Properties predicted by machine learning for materials that may not exist:

ML-r²SCAN on a learned potential's paths predicts that tellurium diffusion via vacancies in Er2C2Te (space group C2/c) (path: the easiest) has a diffusion barrier of 1.75 eV. ML-r²SCAN on a learned potential's paths predicts that oxygen diffusion via vacancies in BaSrCuO3 (space group Pmn21) (ion charge: -2, path: the easiest) has a diffusion barrier of 0.99 eV. ML-r²SCAN on a learned potential's paths gives oxygen diffusion via vacancies in Te3W2O10 (space group Cc) (ion charge: -2, path: the easiest) a diffusion barrier of 0.79 eV. ML-r²SCAN+U on a learned potential's paths predicts that vanadium diffusion via vacancies in V5Mo2O12 (space group C2) (ion charge: 3, path: the easiest) has a diffusion barrier of 1.59 eV. ML-r²SCAN on a learned potential's paths predicts that boron diffusion via vacancies in Li4B9S9 (space group P-1) (ion charge: 1, path: the easiest) has a diffusion barrier of 1.04 eV. ML-r²SCAN on a learned potential's paths gives ruthenium diffusion via vacancies in NiRu7 (space group Fm-3m) (path: the easiest) a diffusion barrier of 1.89 eV. ML-r²SCAN on a learned potential's paths predicts that tin interstitial migration in Sn3Si (space group P-4m2) (path: the easiest) has a diffusion barrier of 0.37 eV. ML-HSE06 on a learned potential's paths predicts that O migration by the vacancy mechanism in CaYGaGeO6 (space group Cm) (charge: -2, path: the easiest) has a diffusion barrier of 0.64 eV. ML-r²SCAN+U on a learned potential's paths gives oxygen diffusion via vacancies in Ba2MnO4 (space group I41/acd) (ion charge: -2, path: the easiest) a diffusion barrier of 0.89 eV. ML-HSE06 on a learned potential's paths gives zirconium interstitial migration in scheelite ZrGeO4 (ion charge: 4, path: the easiest) a diffusion barrier of 3.27 eV. ML-r²SCAN on a learned potential's paths predicts that Ga migration by the vacancy mechanism in Ga7B3 (space group P63mc) (path: the easiest) has a diffusion barrier of 0.47 eV. ML-HSE06 on a learned potential's paths predicts that Bi migration by the vacancy mechanism in BiFeO3 (space group C2/m) (charge: 3, path: the easiest) has a diffusion barrier of 1.79 eV. ML-r²SCAN on a learned potential's paths gives zirconium diffusion via vacancies in ZrRhSb (space group Pnma) (path: the easiest) a diffusion barrier of 2.62 eV. ML-r²SCAN+rVV10 on a learned potential's paths gives sulfur diffusion via vacancies in ThZr3S8 (space group P-3m1) (ion charge: -2, path: the easiest) a diffusion barrier of 1.46 eV. ML-r²SCAN on a learned potential's paths predicts that Cu migration by the interstitial mechanism in CuCr4GeSe8 (space group F-43m) (path: the easiest) has a diffusion barrier of 0.19 eV. ML-r²SCAN on a learned potential's paths predicts that Zn migration by the vacancy mechanism in MgCd2ZnSe4 (space group I-4) (charge: 2, path: the easiest) has a diffusion barrier of 1.22 eV.